Machine-learning estimates for materials that may not exist (not simulated directly):

1. Er5Ga3–InGaP2(001) interface: ML-r2SCAN with HSE06 band edges (remark: this method failed a lab check; 4f levels left out) Schottky barrier height for electrons 0.50 eV
2. tetragonal PtZnAl4As4 in I-4: ML-r2SCAN ion-clamped dielectric constant (r²SCAN) 14.4